Estimated by a model fitted to DFT

α-Al2O3, Li at a site normally held by Al as a nearest neighbour of C occupying one O site by surrogate HSE06 => binding energy (positive if they attract) (C_O(+2) + Li_Al(-2) → C_O–Li_Al(0)) 2.66 eV
zinc-blende GaAs (F-43m), single Cl atom replacing As with an interstitial Be atom as its nearest neighbour by ML-estimated HSE06 => binding energy when E_F lies at the valence band's top -1.27 eV
2H-WS2 (P63/mmc), N on S's site next to Ti on W's site by ML-HSE06 => defect-pair binding energy for N_S(-1) + Ti_W(-2) → N_S–Ti_W(-3) -1.1 eV
zinc-blende SiGe (F-43m), interstitial Cu next to interstitial vanadium (V, which isn't a vacancy), an ordered alloy by surrogate HSE06 => pair binding energy (neutral defects, isolated defects minus complex) 1.07 eV